Estimates for ideal, clean interfaces

ML-r2SCAN+rVV10 run on orthorhombic Ag2SO4(011)/tetragonal TmOI(001) interface finished: W_sep = 0.41 J/m²